Output of a DFT surrogate

ML-r2SCAN run on TiCu3Tl6 (#156) finished: stiffness matrix element C12 = 39 GPa
ML-r2SCAN run on BaZn2MoO6 (#148) finished: stiffness matrix element C12 = 96 GPa
ML-r2SCAN run on LaPdCuGa (R3m) finished: stiffness matrix element C12 = 75 GPa
ML-r2SCAN run on Mg3Sc8TiIn8 (#127) finished: stiffness matrix element C12 = 45 GPa
ML-r2SCAN run on MnZr2Zn2 (#12) finished: stiffness matrix element C12 = 76 GPa
ML-r2SCAN run on MnCoVS4 (#8) finished: stiffness matrix element C12 = 41 GPa
ML-r2SCAN run on Ba12Sr3Sn (#123) finished: stiffness matrix element C12 = 6 GPa
ML-r2SCAN+U run on La2SbCoO6 (#2) finished: stiffness matrix element C12 = 112 GPa
ML-r2SCAN+rVV10 run on Mg2In2Se5 (#164) finished: stiffness matrix element C12 = 32 GPa
ML-r2SCAN+rVV10 run on Gd8Bi5Cs (#82) finished: stiffness matrix element C12 = 26 GPa
ML-r2SCAN run on ScMgCu4Al2 (#166) finished: stiffness matrix element C12 = 72 GPa
ML-r2SCAN run on Zr5Nb5S14 (#12) finished: stiffness matrix element C12 = 48 GPa
ML-r2SCAN run on SrMgGa4 (#191) finished: stiffness matrix element C12 = 48 GPa
ML-r2SCAN+rVV10 run on CuSn2Te3 (#71) finished: stiffness matrix element C12 = 27 GPa
ML-r2SCAN run on Sc4TiN4 (#166) finished: stiffness matrix element C12 = 91 GPa
ML-r2SCAN run on Y2Zn5Si (#63) finished: stiffness matrix element C12 = 52 GPa